Formula; Space group; Method; Unscreened plasma energy of free electrons [eV]
MgPtZn2; Pmmn; ML-r2SCAN; 6.78
AlNiCo2; I-4m2, No. 119; ML-r2SCAN; 6.64
AuPtTi; I4mm, No. 107; ML-r2SCAN; 3.95
Co2InZnCa6; C2/m, No. 12; ML-r2SCAN; 2.01
Rh4Ir2ScSr12; Cm, No. 8; ML-r2SCAN; 1.97
La2GeSe; Cmcm, No. 63; ML-r²SCAN+rVV10; 2.62
GaCu3Ag4Ca2; P-4m2, No. 115; ML-r2SCAN; 5.50
InZrMgHfB2; I-4, No. 82; ML-r2SCAN; 4.01
MoSnY; Fmm2, No. 42; ML-r2SCAN; 2.66
Al17Co10Mo4Ir2; C2/m; ML-r2SCAN; 2.77
CuTa4TeB2; P-6m2, No. 187; ML-r2SCAN; 3.06
Ca2Zn4AlSi3; P-4m2; ML-r2SCAN; 4.29
IrSc2Ge2; C2/m, No. 12; ML-r2SCAN; 2.81
Ga2IrRhSc; I-4m2, No. 119; ML-r2SCAN; 4.88
Sr2SnScPO3; P4/nmm; ML-r2SCAN; 2.63
CuPt; C2/m, No. 12; ML-r2SCAN; 5.84